Surrogate-model predictions

triclinic HZO(101) [baddeleyite (-101)]/orthorhombic Cu2CdSiSe4(110) stack by ML-estimated r2SCAN+rVV10 → work of separation 0.57 J/m²
La-ended X1 oxyorthosilicate-type lanthanum oxyorthosilicate (010)–lanthanum(111) interface by ML-estimated r2SCAN+rVV10 (remark: this method failed a lab check: a work of adhesion's change between two substrates) → work of separation 1.27 J/m²
tetragonal ruthenium dioxide (101)/rhombohedral Ti8C5(0001) stack by ML-estimated r2SCAN+rVV10 → work of separation 5.99 J/m²
cubic magnesium sulfide (100)/tetragonal calcium tungstate (001) stack by ML-estimated r2SCAN+rVV10 → work of separation 1.1 J/m²
Cmcm LaRh(010) on Fm-3m NdTe(100) by ML-estimated r2SCAN+rVV10 → work of separation 1.01 J/m²
P-6m2 WN(10-10) on P43212 Cu2S(101) by ML-estimated r2SCAN+rVV10 (remark: this method failed a lab check: work of separation) → work of separation 0.69 J/m²
cubic VRh3(110)/orthorhombic gadolinium orthogallate (100) stack by ML-estimated r2SCAN+rVV10 (remark: this method failed a lab check: work of separation) → work of separation 2.9 J/m²
cubic FeNi3(110)/hexagonal tungsten carbide (10-10) stack by ML-estimated r2SCAN+rVV10 → work of separation 4.44 J/m²